Q: What does ML-r2SCAN meta-GGA give for LuHf2Pt3Sn2Bi (C222_1, orthorhombic)?
A: The predicted band gap is 0.70 eV.

Task: estimate the ML-r2SCAN meta-GGA result for Ba3ScGa4Pd2Au3 (P4/mmm).
Answer: predicted band gap 0.00 eV